Estimates, from a fitted model

Columns: ML-estimated energy gap [eV]; ML-estimated formation energy [eV/atom]; ML-estimated bulk modulus [gigapascals]; ML-estimated rigidity modulus [GPa]
BaNbSiNO4 = 3.06 -2.79 98 58
EuLaAgO3 [Pnma] = 2.01 -2.75 91 41
KAg3(RuO3)2 = 0.81 -0.88 105 28
P0.1V1.9O5 = 2.16 -2.33 76 39
Tm2Se1.5O1.5 = 2.61 -3.15 99 47
Sn2BiBr3O2 = 2.12 -1.13 26.9 14
AgYSiSe0.4S3.6 = 2.86 -1.26 56 25
SrHfWO6 = 3.61 -3.05 121 62